Machine-learning estimates, not calculations

Q: What does ML-r2SCAN+rVV10 give for P6_3/mmc Pm(0001)/I4/mcm Ir3Si(001)?
A: The work of interfacial separation is 4.46 J m⁻².

Q: What does ML-r2SCAN+rVV10 give for P6_3/mmc Hf3Al3C5(0001)/P-4m2 AlGaAs2(001) [zincblende (100)] (remark: this method failed a lab check: work of separation)?
A: The work of interfacial separation is 2.02 J m⁻².

Q: What does ML-r2SCAN+rVV10 give for P6_3/mmc Sr(0001)/Pnnm Pd2B(010)?
A: The work of interfacial separation is 2.3 J m⁻².

Q: What does ML-r2SCAN+rVV10 give for Im-3m Cr(100) on Fm-3m Au(110)?
A: The work of interfacial separation is 3.6 J m⁻².

Task: estimate the ML-r2SCAN+rVV10 result for Cmcm Nb2B3(010)/Fm-3m TaC(100).
Answer: work of interfacial separation 5.13 J m⁻²

Q: What does ML-r2SCAN+rVV10 give for P-62m Pd2Si(11-21)/I4/mmm TiGa3(101)?
A: The work of interfacial separation is 2.95 J m⁻².

Q: What does ML-r2SCAN+rVV10 give for I4_1/amd Sn(100)/I-42d CuBSe2(110) (remark: this method failed a lab check: work of separation)?
A: The work of interfacial separation is 0.48 J m⁻².

Task: estimate the ML-r2SCAN+rVV10 result for P6_3/mmc MoSe2(0001)/P6_3mc MgTe(10-10).
Answer: work of interfacial separation 0.25 J m⁻²

Task: estimate the ML-r2SCAN+rVV10 result for Cmcm HfGe2(010)/Fm-3m Au(100).
Answer: work of interfacial separation 2.7 J m⁻²

Q: What does ML-r2SCAN+rVV10 give for Fm-3m NiO(100)/Pa-3 MgSe2(100)?
A: The work of interfacial separation is 0.65 J m⁻².

Q: What does ML-r2SCAN+rVV10 give for Fd-3m PrPt2(110)/Fm-3m K2PtCl6(110) (remark: this method failed a lab check: work of separation)?
A: The work of interfacial separation is 1.69 J m⁻².

Q: What does ML-r2SCAN+rVV10 give for a film of Y(0001) on OsB2(210) (remark: this method has passed no lab check, and failed one on pairs that react)?
A: The work of separation (WoS) is 3.87 J m⁻².

Q: What does ML-r2SCAN+rVV10 give for P-3m1 Co2AlSi2(01-11)/Cmcm ScSi(010)?
A: The work of interfacial separation is 2.32 J m⁻².

Q: What does ML-r2SCAN+rVV10 give for a film of Pt(111) on LaPO4(010) (remark: this method failed a lab check: a work of adhesion's change between two substrates)?
A: The work of separation (WoS) is 0.7 J m⁻².

Task: estimate the ML-r2SCAN+rVV10 result for R-3m Ba3As2O8(0001)/Fm-3m Rb2Se(111).
Answer: work of interfacial separation 0.78 J m⁻²

Task: estimate the ML-r2SCAN+rVV10 result for Pm-3m FeCo(110)/Pm-3m ErMg(110).
Answer: work of interfacial separation 3.3 J m⁻²

Q: What does ML-r2SCAN+rVV10 give for Im-3m Na(110)/Pnma YF3(010) (remark: this method failed a lab check: work of separation)?
A: The work of interfacial separation is 0.42 J m⁻².

Task: estimate the ML-r2SCAN+rVV10 result for R-3m Sb2Te3(0001)/Pmn2_1 Cu2CdGeS4(010).
Answer: work of interfacial separation 0.29 J m⁻²

Task: estimate the ML-r2SCAN+rVV10 result for a film of Pb(001) on Sr-terminated SrHfO3(101) (remark: this method failed a lab check: a work of adhesion's change between two substrates).
Answer: work of separation (WoS) 0.66 J m⁻²

Task: estimate the ML-r2SCAN+rVV10 result for I4/mmm Ba4As2O(101) on Fd-3m C(111).
Answer: work of interfacial separation 1.6 J m⁻²

Task: estimate the ML-r2SCAN+rVV10 result for Cmcm YGe(111) on Pnma PdGe(011).
Answer: work of interfacial separation 1.82 J m⁻²

Q: What does ML-r2SCAN+rVV10 give for a film of Nb(110) on V-terminated V3Si(111) (remark: this method has passed no lab check, and failed one on pairs that react)?
A: The work of separation (WoS) is 4.35 J m⁻².

Task: estimate the ML-r2SCAN+rVV10 result for Cmcm ZrSi(001)/Fm-3m HfB12(110).
Answer: work of interfacial separation 3.58 J m⁻²

Task: estimate the ML-r2SCAN+rVV10 result for Fm-3m Rh(111)/Pm-3m RuAl(111).
Answer: work of interfacial separation 4.66 J m⁻²

Task: estimate the ML-r2SCAN+rVV10 result for Im-3m V(100)/I-4 ZnGa2Te4(100) (remark: this method failed a lab check: work of separation).
Answer: work of interfacial separation 1.99 J m⁻²

Q: What does ML-r2SCAN+rVV10 give for I4_1md NbAs(101)/I4_1md NbP(101)?
A: The work of interfacial separation is 3.93 J m⁻².

Task: estimate the ML-r2SCAN+rVV10 result for Fm-3m NdTe(100)/Fm-3m HfB12(100).
Answer: work of interfacial separation 1.95 J m⁻²

Task: estimate the ML-r2SCAN+rVV10 result for P63/mmc Hf(0001) on P63mc AlN(11-20) (remark: this method failed a lab check: work of separation).
Answer: work of interfacial separation 2.79 J m⁻²

Task: estimate the ML-r2SCAN+rVV10 result for a film of Ag(111) on zinc blende-type BN(110) (remark: this method failed its lab check).
Answer: work of separation (WoS) 0.94 J m⁻²

Q: What does ML-r2SCAN+rVV10 give for a film of Ca(001) on rutile-type GeO2(101) (remark: this method failed a lab check: a work of adhesion's change between two substrates)?
A: The work of separation (WoS) is 3.62 J m⁻².

Q: What does ML-r2SCAN+rVV10 give for P4/nmm ZrS(001)/I4/m Ta4N5(001)?
A: The work of interfacial separation is 1.21 J m⁻².

Task: estimate the ML-r2SCAN+rVV10 result for I4/mcm Pt3Ge(101)/R32 Ni3S2(10-11).
Answer: work of interfacial separation 1.84 J m⁻²